Crystal  Space group  Functional  Mean interband ε2 from 800 to 2500 nm
Ba2 Ga1 Pd7 Pt6  Cmm2, #35  ML-r²SCAN  45.9
Ba2Ru3Fe  C2221  ML-r²SCAN  30.6
Al2 Co3 Si1  P-3m1, #164  ML-r²SCAN  8.0
Fe5 Mg1 Ti4  P4/mmm, #123  ML-r²SCAN  33.6
AuPtMn6  P4/mmm  ML-r²SCAN  23.6
Ag3 Au1 Mg4 Y2  P-4m2, #115  ML-r²SCAN  34.5
Ni2 Ru1 Sc5  I4/mcm, #140  ML-r²SCAN  40.3
Y4C2Se  R-3m  ML-r²SCAN  8.5